amorphous Mo85W15 oxide; ML-r2SCAN with HSE06's shift (remark: a learned potential made the glass; this method failed a lab check); predicted Tauc bandgap Eg 3.86 eV
amorphous Si89Mg8Ti3 oxynitride with 38% N; ML-r2SCAN (remark: a learned potential made the glass); formation energy E_f -2.12 eV atom⁻¹
C8 Hf1 Ta7 Tb8 in P6̄2m; ML-r2SCAN; resistivity ρ at 300 K 79 uOhm cm
Cu1 Ga1 Hg3 O5 in P2₁/c; ML-r2SCAN+rVV10; ΔEf -0.84 eV atom⁻¹
amorphous B₀.₄₁Nb₀.₃₈Al₀.₂₁O₁.₈₈; ML-r2SCAN+rVV10 (remark: a learned potential made the glass); mass density ρm 3.27 g cm⁻³
Ca5 Ge2 Rh2 in Cmce; ML-r2SCAN; predicted E_gap 0.00 eV
Mo1 Pd1 Pt1 in Imm2, (0 0 1) slab; ML-r2SCAN; WF 5.19 eV
P2 S6 Te1 in R3, Cl_S; ML-HSE06 (remark: further charges may be stable); transition level ε(0/1-) measured from the VBM 1.32 eV
orthorhombic perovskite BaTiO₃(100) on a tetragonal ScVO₄(101) substrate; ML-r2SCAN+rVV10 (remark: this method failed a lab check); W_sep 1.33 J m-2
SrCaCr(PO4)2 in P1; ML-r2SCAN+U and HSE06; optical dielectric constant 2.80
amorphous Sr66Al24Si10 oxide; an ML model of a learned potential; ρ_mass 3.96 g cm⁻³
amorphous Si₀.₅₁Se₀.₃₅Ge₀.₁₄; ML-r2SCAN+rVV10 (remark: a learned potential made the glass); modulus of elasticity 54 GPa
Ba3MgTa2O9 in Pbam; ML-r2SCAN, quasi-harmonic to first order; average linear CTE at 300 K (r2SCAN) 10.4 ×10⁻⁶ K⁻¹
amorphous boron-hydrogen (58 at.% B and 42 at.% H, 2.080 g/cc); ML-r2SCAN+rVV10 (remark: a learned potential made the glass); modulus of elasticity 249 GPa
1L-WSi₂N₄/Ti₂CCl₂; ML-r2SCAN+rVV10; energy per unit area to separate the interface into unrelaxed slabs 0.29 J m-2
amorphous Fe56Hf11P33; ML-r2SCAN (remark: a learned potential made the glass); ΔEf -0.36 eV atom⁻¹
amorphous SiO₂/HfO₂ stack with an oxide layer whose cations are 75% tin and 25% neodymium; ML-r2SCAN (remark: a learned potential made the glass; this method failed a lab check; the HfO2 is largely crystalline); Vt shift -0.168 V
Ta₂O₅(111)–Ni(001) interface; ML-r2SCAN+rVV10 with HSE06 band edges; barrier height ΦBn 1.11 eV
amorphous Si50La27Y15Al8 oxide; ML-r2SCAN (remark: a learned potential made the glass); predicted bandgap with tail states 4.56 eV
Pd12 Sc3 Sr1 in P4/mmm, (1 1 2) slab; ML-r2SCAN; WF 3.96 eV
Sb in R3̄m, dilute solid solution of tin; ML-r2SCAN+rVV10; enthalpy of solution from the pure element 0.05 eV
Ca3 Fe2 O18 S6 in R3̄c; ML-r2SCAN+U and HSE06; optical dielectric constant 2.93
Mg9 P2 Sb4 in C2/m, (0 0 1) slab; ML-r2SCAN+rVV10; E_surf 0.63 J m-2
Cr5Ir6Al in Immm; ML-r2SCAN; predicted E_gap 0.00 eV